Q: What does ML-r²SCAN, quasi-harmonic to first order give for Cr3Zn (Pnma, orthorhombic)?
A: The mean linear thermal expansion coefficient at room temperature from r2SCAN is 14.2 ×10⁻⁶ K⁻¹.

Task: estimate the ML-r²SCAN+rVV10 result for the TiAl(101)/W-ended WC(0001) interface (remark: this method failed a lab check).
Answer: ideal work of separation (W_sep) 4.58 J/m^2

Task: estimate the ML-r²SCAN+rVV10 result for Ba2BiSbO6(10-14) (R-3)/YAlO3(001) (Pnma) (remark: this method failed a lab check).
Answer: separation work 2.53 J/m^2

Task: estimate the ML-r²SCAN+rVV10 result for Zr3B6H24Cl4F2 (P21/c, monoclinic).
Answer: formation enthalpy -0.75 eV per atom

Task: estimate the ML-r²SCAN result for W6HgB8C (R3m, rhombohedral).
Answer: r2SCAN plasma frequency 3.99 eV

Task: estimate the ML-r²SCAN on a learned potential's paths result for migration of the Bi vacancy in BiVO4 (Amm2, orthorhombic) (ion charge: 3, path: the easiest).
Answer: migration energy barrier 1.99 eV

Q: What does ML-r²SCAN give for AlMo6S8 (P422, tetragonal)?
A: The predicted band gap E_g is 0.00 eV.

Task: estimate the ML-r²SCAN+rVV10 result for La2Zr2O7(110) (Fd-3m)/FeP2(010) (Pnnm) (remark: this method failed a lab check).
Answer: separation work 0.69 J/m^2

Q: What does an ML model of the study of adsorption in HSE06 (starting from r²SCAN's structures) give for the (110) surface of Nb2TcGe (Fm-3m, cubic)?
A: The ΔE_H* (HSE06) is -0.97 eV.

Q: What does ML-HSE06+SOC give for the AlP/AlGaAs (75% Al) heterojunction on GaAs(001) (remark: this method failed a lab check)?
A: The conduction band discontinuity ΔE_c (positive if higher in Al0.75Ga0.25As) is 0.58 eV.

Q: What does ML-r²SCAN give for TbFe4B (P6/mmm)?
A: The bulk modulus B_0 is 147 GPa.

Task: estimate the ML-r²SCAN result for a neutral missing O atom (v_{O}) in Y6Ge3O14 (P3, trigonal) (under oxygen-rich conditions).
Answer: defect formation enthalpy ΔH_f 3.84 eV

Task: estimate the ML-r²SCAN result for Ba2Sr2Tm2ZnGa4Se14 (Fd-3m, cubic) (remark: without LO-TO splitting).
Answer: highest Γ-point phonon frequency 272 1/cm

Task: estimate the ML-r²SCAN result for Ca6ZnIn3 (C2/m, monoclinic).
Answer: plasma frequency ω_p 2.25 eV

Q: What does ML-HSE give for the (001) surface of Ca3Si2As4 (C2/c, monoclinic) (from the bulk band edges)?
A: The VBM depth below vacuum is 4.62 eV.

Task: estimate the ML-HSE result for K3DyTm2O6 (P63/mcm, hexagonal).
Answer: formation enthalpy -2.87 eV per atom

Q: What does ML-r²SCAN+rVV10 give for C16H17IN2O3 (P-1, triclinic)?
A: The predicted band gap E_g is 2.74 eV.

Task: estimate the ML-r²SCAN+rVV10 result for a stack of two NiBr2(H2O)2 monolayers (remark: this method failed a lab check).
Answer: interfacial work of separation 0.399 J/m^2

Task: estimate the ML-r²SCAN with HSE06 band edges result for CaMg2 on Si(001), with segregated As (remark: this method failed a lab check).
Answer: n-type Schottky barrier height 0.19 eV

Q: What does ML-r²SCAN with HSE06 band edges give for a La dopant on an Y site (La_{Y}) in Y2TiO5 (Pnma, orthorhombic) (remark: further charges may be stable)?
A: The transition level ε(0/−) measured from the VBM is 5.02 eV.

Q: What does ML-r²SCAN with HSE06 band edges give for the Nb3Au2/GaAs(110) interface (remark: this method failed a lab check)?
A: The n-type Schottky barrier height is 0.63 eV.

Task: estimate the ML-r²SCAN+rVV10 result for the 1L InSe/Hf(0001) interface.
Answer: unrelaxed W_sep 4.65 J/m^2

Q: What does ML-r²SCAN give for the (100) surface of Ti2VMo6 (C2/m)?
A: The E_vac − E_F is 3.85 eV.

Q: What does ML-r²SCAN+U give for Ga(TeO4)F (P-1, triclinic)?
A: The m_h is 4.7 m0.